Approximate values: calculated results with some random noise added.

When Mg<sub>Si</sub>–F<sub>i</sub> in 4H-SiC is treated with approximate HSE06, the metastable E<sub>CBM</sub> - E(-2/-3) is about 1.08 eV.
The table lists the approximate r²SCAN+rVV10 with HSE06 band edges Schottky barrier Φ<sub>n</sub> for Mo(110)/ZrO<sub>2</sub>(001) (tetragonal zirconia structure) as about 1.0 eV.
The table lists the approximate r²SCAN+rVV10 with HSE06 band edges E<sub>v</sub>(ScPO<sub>4</sub>) - E<sub>v</sub>(SiC) for the tetragonal ScPO<sub>4</sub>(110)/4H SiC(11-20) heterojunction as about -4.1 eV.
Property: work of separation; system: Pmmn Cu3Sn(001) on Fm-3m BaO(100) (remark: this method failed a lab check: work of separation); approximate r²SCAN+rVV10 value: 0.52 J m⁻².
Evaluating the binding energy (positive means attraction) for neutral defects for Ge on Al's site next to Ti on Al's site in alpha-Al2O3 (R-3c) with approximate HSE06 gives about 0.52 eV.
Property: E<sub>c</sub>(YInO<sub>3</sub>) - E<sub>c</sub>(HfS<sub>2</sub>); system: P63cm YInO3(11-20) on P-3m1 HfS2(0001); approximate r²SCAN+rVV10 with HSE06 band edges value: about 1.75 eV.
The approximate r2SCAN result for the migration energy along [1 0 0] of Mg hopping between interstitial positions in ordered ferroelectric Hf<sub>0.5</sub>Zr<sub>0.5</sub>O<sub>2</sub> (Pc, doubly positive) is about 2.0 eV.
Estimated diffusivity activation energy E<sub>A</sub> for Nb-vacancy-assisted migration of Nb-site Cr in Nb (approximate r2SCAN): 3.7 eV.
The approximate HSE06 data give the migration barrier for 3D diffusion for Si hopping between interstitial positions in rhombohedral LiTaO<sub>3</sub> (R3c, net charge +4) as 2.9 eV.
The entry for tetragonal TaAs(103) on a hexagonal TaB<sub>2</sub>(10-11) substrate records the approximate r²SCAN+rVV10 work of separation as 1.81 J m⁻².
For a system consisting of O substituting for P at the In<sub>0.5</sub>Al<sub>0.5</sub>P/In<sub>0.5</sub>Ga<sub>0.5</sub>P(001) heterointerface (1.55×10¹⁴/cm²), the approximate HSE06 E<sub>seg</sub> (relative to bulk In<sub>0.5</sub>Al<sub>0.5</sub>P) is about 0.1 eV.
The approximate HSE06 result for the barrier to migration along the (0 0 1) plane of Li hopping between interstitial positions in hexagonal La<sub>2</sub>O<sub>3</sub> (P-3m1, singly positive) (remark: The lowest form's or the saddle's largest moves, in the smaller cell and then in HSE06, add up to over 0.8 Å, so HSE06's value is less sure) is 0.21 eV.
For monolayer SnO on Au(100), approximate r²SCAN+rVV10 gives the unrelaxed work of separation W<sub>sep</sub> as about 1.30 J m⁻².
The approximate HSE06 value of the metastable E<sub>CBM</sub> - E(-1/-2) for C<sub>B</sub>–S<sub>N</sub> in c-BN (remark: C_B–S_N(-2) can rearrange into a lower defect; C_B–S_N(-2) has rearranged away from the named sites; C_B–S_N can rearrange into a lower defect) is 0.1 eV.
Approximate HSE06 predicts the binding energy (positive means attraction) for E<sub>F</sub> at the CBM for Va<sub>Al</sub>–Va<sub>O</sub> in rhombohedral LaAlO<sub>3</sub> to be 0.4 eV.
When the Ir(100)/monolayer ZrS<sub>3</sub> junction (remark: the sheet didn't stay whole) is treated with approximate r²SCAN+rVV10, the unrelaxed work of separation W<sub>sep</sub> is 3.31 J m⁻².
Turning to Ga for Si in plane 4 (site 2, with 4 Si as neighbours) at a contact of amorphous Co0.50Si0.50 on Si, sample 2, the approximate r²SCAN (Ansatz, unrelaxed, k points: 4) ΔE<sub>seg</sub> (bulk reference) amounts to about -0.19 eV.
The short answer is that the approximate r²SCAN+rVV10 with HSE06 band edges E<sub>v</sub>(BiI<sub>3</sub>) - E<sub>v</sub>(SrFI) for a SrFI/BiI<sub>3</sub> heterobilayer (remark: this method failed a lab check: barrier for holes) is about 0.47 eV.
